HfMo3Cu8 [P3m1] by ML-r²SCAN → vF,rms 2.7 ×10⁵ m/s
BaSrAsIn [R3m, #160] by ML-r2SCAN+rVV10 → optical reflectivity R at 650 nm 34 %